Q: What does ML-r2SCAN+rVV10 with HSE06 band edges give for the TaN(101̄0) (P6̄m2)/Sr₃Sn₂O₇(100) interface (remark: this method failed a lab check)?
A: The electron Schottky barrier is 1.04 eV.

Task: estimate the ML-r2SCAN+rVV10 with HSE06 band edges result for the NbSe₂(0001)/CaNb₂O₄(010) interface (remark: this method failed a lab check).
Answer: electron Schottky barrier 1.98 eV

Task: estimate the ML-r2SCAN+rVV10 with HSE06 band edges result for the FeAl₆(001)/SiC(100) (F4̄3m) interface (remark: this method failed a lab check).
Answer: electron Schottky barrier 0.42 eV

Q: What does ML-r2SCAN+rVV10 with HSE06 band edges give for the Sb(0001)/Sb₂Te₃(0001) interface (remark: this method failed a lab check)?
A: The electron Schottky barrier is -0.28 eV.

Task: estimate the ML-r2SCAN+rVV10 with HSE06 band edges result for the Ag(110)/RbI(100) interface (remark: this method failed a lab check).
Answer: electron Schottky barrier 1.67 eV

Task: estimate the ML-r2SCAN+rVV10 with HSE06 band edges result for the Co₂FeAl(100)/LaSeF(101̄0) interface (remark: this method failed a lab check).
Answer: electron Schottky barrier 0.48 eV

Q: What does ML-r2SCAN+rVV10 with HSE06 band edges give for P-3m1 SiTe2(01-11) on Pnma SrCaGe(100) (remark: this method failed a lab check)?
A: The electron Schottky barrier is 0.80 eV.

Q: What does ML-r2SCAN+rVV10 with HSE06 band edges give for Imm2 Cu2SnTe3(101) on P21/c Pb2O3(10-1) (remark: this method failed a lab check)?
A: The electron Schottky barrier is 0.34 eV.

Q: What does ML-r2SCAN+rVV10 with HSE06 band edges give for the Rh(110)/Sr₃P₂O₈(011̄2) interface (remark: this method failed a lab check)?
A: The electron Schottky barrier is 3.64 eV.

Q: What does ML-r2SCAN+rVV10 with HSE06 band edges give for the V₃Ge(111)/BaWO₄(001) interface (remark: this method failed a lab check)?
A: The electron Schottky barrier is 1.29 eV.

Q: What does ML-r2SCAN+rVV10 with HSE06 band edges give for the NbIr(101)/SiC₂N₄(111) interface (remark: this method failed a lab check)?
A: The electron Schottky barrier is 2.59 eV.

Q: What does ML-r2SCAN+rVV10 with HSE06 band edges give for the WC(101̄0)/KLaTe₂(0001) interface (remark: this method failed a lab check)?
A: The electron Schottky barrier is 2.10 eV.

Task: estimate the ML-r2SCAN+rVV10 with HSE06 band edges result for Pm-3m ZrRh3(100) on P-4m2 InGaAs2(112) [zincblende (110)] (remark: this method failed a lab check).
Answer: electron Schottky barrier 0.02 eV

Q: What does ML-r2SCAN+rVV10 with HSE06 band edges give for the ZrW₂(100)/Bi₂GeTe₄(0001) interface (remark: this method failed a lab check)?
A: The electron Schottky barrier is -0.16 eV.

Task: estimate the ML-r2SCAN+rVV10 with HSE06 band edges result for the VNi₃(001)/SrSi₆N₈(100) interface (remark: this method failed a lab check).
Answer: electron Schottky barrier 1.82 eV

Q: What does ML-r2SCAN+rVV10 with HSE06 band edges give for the PrH₂(110)/hexagonal Si₃N₄(101̄0) interface (remark: this method failed a lab check; 4f levels left out)?
A: The electron Schottky barrier is 3.06 eV.